Estimated by a model fitted to DFT

- monoclinic HfO2, C_Hf-Sn_Hf complex: ML-estimated HSE06 neutral complex dissociation energy 0.41 eV